Estimates, from a fitted model

For each compound: ML-estimated formation enthalpy [eV/atom]; ML-estimated bulk modulus [gigapascals]; ML-estimated Debye temperature Θ_D [K]; ML-estimated volume per atom [Å³ per atom]
RbPF6: -3.00 12.9 202 15.03
GeSeS: -0.40 17.9 194 26.3
GaGe3: -0.01 63 304 20.5
Dy2ZnO4: -3.29 136 384 14.20
AgFe2: 0.22 122 306 13.88
Fe23Al6: -0.14 138 438 12.19
BiSr3Ba3F15: -3.82 61 303 16.58
CeSi2S6: -1.31 38.1 277 23.1
MoN2: -0.25 333 745 9.72
CsAsO2: -1.69 20.1 172 22.4
Sn2GaK4F15: -2.95 32.5 284 15.09
Cmcm LiIO2F2: -1.52 26.6 258 13.74
Mo6NbY3: -0.03 145 298 19.55
Cs2TeO4: -1.65 23.3 172 23.0
CdRb5Br3Cl4: -1.99 15.9 150 34.2
Bi0.25Pd0.75: -0.29 138 195 16.80
Pt3Si: -0.59 242 253 14.41
Cu2SbSe2: -0.22 52 211 21.0
Hf0.92Se0.2O0.8: -2.56 190 353 13.81
TaK2I6: -1.10 12.1 98.3 40.0
YSn2.85Pb0.15: -0.53 58 196 25.7
Tl2SiO3: -1.92 30.9 197 18.42
CuN2: 0.54 70 380 10.69